Estimated by a model fitted to DFT

compound; theory; remark; work of separation [J/m²]
film of fcc Cu(111) on hexagonal SrIn2P2(0001); surrogate r2SCAN+rVV10; this method failed a lab check: work of separation; 2.3
film of tetragonal Nb4N5(001) on rhombohedral AlF3(01-12); surrogate r2SCAN+rVV10; this method failed a lab check: work of separation; 0.9
film of cubic HfW2(111) on WC-type ZrTe(10-10); surrogate r2SCAN+rVV10; -; 2.4
film of orthorhombic NdBO3(100) on cubic SrO(100); surrogate r2SCAN+rVV10; -; 0.8
film of orthorhombic BaAg2(011) on Nowotny–Juza LiZnP(110); surrogate r2SCAN+rVV10; this method failed a lab check: work of separation; 1
Sb(0001) deposited on PtCoO2(11−20) (delafossite type); surrogate r2SCAN+rVV10; this method has passed no lab check, and failed one on pairs that react; 1.4
film of Pu2C3-type Y2C3(100) on tetragonal SmSF(001); surrogate r2SCAN+rVV10; this method failed a lab check: work of separation; 1.5
F-43m AlSb(111)B on R-3m Bi2Te2Se(0001); surrogate r2SCAN+rVV10; -; 0.3